Estimated by a model fitted to DFT

According to ML-estimated r²SCAN+rVV10, a tungsten carbide (11-20)/zirconium monosilicide (001) stack has a work of separation per unit area of 4.46 J m⁻². According to ML-estimated r²SCAN+rVV10, a tantalum diboride (10-12)/hexagonal carbon(0001) stack has a work of separation per unit area of 1.01 J m⁻². According to ML-estimated r²SCAN+rVV10, a magnesium(0001)/BaSiN2(010) stack (remark: this method failed a lab check: work of separation) has a work of separation per unit area of 0.32 J m⁻². According to ML-estimated r²SCAN+rVV10, a tantalum triselenide (001)/beryllium telluride (110) stack (remark: this method failed a lab check: work of separation) has a work of separation per unit area of 0.27 J m⁻². At the ML-estimated r²SCAN+rVV10 level, P4/mmm TiAl(101) on P-6m2 GaSe(0001) (remark: this method failed a lab check: work of separation) shows a work of separation per unit area of 0.66 J m⁻². At the ML-estimated r²SCAN+rVV10 level, a sodium nitrate (10-11)/magnesium silicon nitride (010) stack shows a work of separation per unit area of 0.73 J m⁻². At the ML-estimated r²SCAN+rVV10 level, a neodymium diselenide (100)/VFeSb(100) stack shows a work of separation per unit area of 1.88 J m⁻². At the ML-estimated r²SCAN+rVV10 level, a rhenium(10-11)/rubidium fluoride (100) stack (remark: this method failed a lab check: work of separation) shows a work of separation per unit area of 0.53 J m⁻². According to ML-estimated r²SCAN+rVV10, Pm-3m RuAl(111) on Cmcm FeAl6(001) has a work of separation per unit area of 5.45 J m⁻². According to ML-estimated r²SCAN+rVV10, a SrMg(100)/zinc gallium telluride (100) stack (remark: this method failed a lab check: work of separation) has a work of separation per unit area of 1.75 J m⁻². At the ML-estimated r²SCAN+rVV10 level, an antimony(0001)/TaNi3(001) stack shows a work of separation per unit area of 2.32 J m⁻². At the ML-estimated r²SCAN+rVV10 level, a palladium(100)/magnesium aluminate (111) stack (remark: this method failed a lab check: work of separation) shows a work of separation per unit area of 2.02 J m⁻². At the ML-estimated r²SCAN+rVV10 level, a HgIn(11-20)/tungsten ditelluride (001) stack shows a work of separation per unit area of 0.55 J m⁻². At the ML-estimated r²SCAN+rVV10 level, a Ta5N6(0001)/PrHg(100) stack shows a work of separation per unit area of 2.97 J m⁻². According to ML-estimated r²SCAN+rVV10, a ruthenium(0001)/niobium tetratelluride (111) stack has a work of separation per unit area of 2.55 J m⁻². At the ML-estimated r²SCAN+rVV10 level, a thulium(10-11)/tantalum diboride (10-11) stack shows a work of separation per unit area of 3.48 J m⁻². According to ML-estimated r²SCAN+rVV10, a CdZnTe2(100) [zincblende (110)]/potassium bismuth sulfide (10-14) stack has a work of separation per unit area of 0.44 J m⁻². According to ML-estimated r²SCAN+rVV10, a HfSiS(001)/HfRu(100) stack has a work of separation per unit area of 2.53 J m⁻². At the ML-estimated r²SCAN+rVV10 level, a niobium-germanium(110)/vanadium dihydride (111) stack shows a work of separation per unit area of 3.28 J m⁻². According to ML-estimated r²SCAN+rVV10, Fm-3m Pt(110) on P-62m TaN(10-10) has a work of separation per unit area of 4.78 J m⁻². At the ML-estimated r²SCAN+rVV10 level, a Hf3Ge(110)/hafnium silicate (101) stack (remark: this method failed a lab check: work of separation) shows a work of separation per unit area of 2.29 J m⁻². According to ML-estimated r²SCAN+rVV10, P63/mmc PtSn(10-11) on I-42d CuBS2(103) (remark: this method failed a lab check: work of separation) has a work of separation per unit area of 1.27 J m⁻². According to ML-estimated r²SCAN+rVV10, barium(110) on top of molybdenum diboride (01−12) (remark: this method has passed no lab check, and failed one on pairs that react) has an interface separation energy of 2.2 J m⁻². According to ML-estimated r²SCAN+rVV10, titanium(0001) on top of B-terminated ditungsten boride (001) (remark: this method has passed no lab check, and failed one on pairs that react) has an interface separation energy of 5.71 J m⁻². At the ML-estimated r²SCAN+rVV10 level, a Ta2GaC(0001)/silver chloride (100) stack (remark: this method failed a lab check: work of separation) shows a work of separation per unit area of 2.42 J m⁻². According to ML-estimated r²SCAN+rVV10, a SrNbO3(100)/scandium(III) telluride (001) stack (remark: this method failed a lab check: work of separation) has a work of separation per unit area of 1.71 J m⁻². At the ML-estimated r²SCAN+rVV10 level, nickel(111) on top of tungsten dioxide (111) (remark: this method has passed no lab check, and failed one on pairs that react) shows an interface separation energy of 2.19 J m⁻². According to ML-estimated r²SCAN+rVV10, Fm-3m Cu(100) on C2/c Cu6Sn5(001) has a work of separation per unit area of 2.58 J m⁻². According to ML-estimated r²SCAN+rVV10, a Ti3Ge(110)/hafnium monosilicide (001) stack has a work of separation per unit area of 2.98 J m⁻². At the ML-estimated r²SCAN+rVV10 level, a HoTl(100)/Zr3Te(100) stack shows a work of separation per unit area of 2.64 J m⁻². At the ML-estimated r²SCAN+rVV10 level, F-43m AlP(110) on F-43m Li2AgSb(110) shows a work of separation per unit area of 0.8 J m⁻². According to ML-estimated r²SCAN+rVV10, P63mc BeO(11-20) on Pnnm CaCl2(100) has a work of separation per unit area of 0.35 J m⁻².